Estimates, from a fitted model

# ML-estimated energy gap [eV]; ML-estimated thermal conductivity [W/(m K)]; ML-estimated Debye temperature [kelvins]; ML-estimated Young's modulus [GPa]
ordered Cs0.5Li0.5Ba2VS5 = 1.72, 0.72, 220, 40.3
In0.7AsB0.3 = 0.59, 5.5, 280, 90
CsS2Sc = 3.18, 1.8, 290, 75
Cs3Sb0.3Bi1.7Cl9 = 2.99, 0.30, 140, 18.8
Ta0.5Nb0.5O2 = 0.47, 2.9, 520, 253
Na2Al2SiO6 = 6.28, 3.1, 580, 108
LiAl(SO4)2 (lithium aluminium sulfate) [#12] = 8.46, 3.3, 530, 88
Sr0.75Ba0.25La2ZnO5 = 4.74, 1.8, 390, 149
KPb0.34Sn0.66I3 = 1.54, 0.29, 120, 17.9
Ge0.99Ti0.02Te0.95S0.05 = 0.66, 1.4, 210, 52
Lu0.3Tb0.7VO4 = 3.55, 6.6, 410, 137
Eu0.94Pb0.06Ta2O6 [Pmmm] = 2.14, 2.9, 410, 211
Cs0.8Rb0.2Cl = 7.92, 0.66, 170, 23.5
RbAs4.99Bi0.01S6 = 2.23, 0.9, 180, 22.5
Cu3NS0.3643O0.0317 = 1.45, 2.7, 280, 87
Mg0.25Mn0.75GeN2 = 2.75, 9, 550, 195
Ag2In2SnS6 = 1.71, 0.9, 220, 54
NaIn0.05Cr0.95Te2 [P-3m1] = 0.61, 1.4, 210, 51
Re2P4O13 = 2.44, 5.8, 340, 75
GaAgHg2Se4 = 0.61, 0.70, 170, 44.9
Mg3Rh2Si3O12 [#230] = 3.17, 4.7, 640, 212
EuAl2As2 = 0.76, 6.0, 300, 95
KLaSnS4 = 2.73, 1.1, 200, 34.1
SrCaLu2Al2O8 = 6.13, 2.7, 510, 217
La3FeAl0.85Ga0.15S7 = 1.68, 1.3, 280, 70
OTl = 1.43, 2.0, 160, 48.3
Ir0.96Sr0.04S2 = 0.90, 12, 320, 146
BaCe2MnTe5 = 0.85, 0.65, 170, 52
V0.6P1.4Bi4O11 = 3.01, 1.2, 280, 81
Al2PtCl8 [#14] = 2.95, 1.1, 160, 15.4
Ni2W3O8 = 1.86, 6.0, 370, 177
SrFeTe1.2Se0.8 = 0.67, 1.4, 210, 55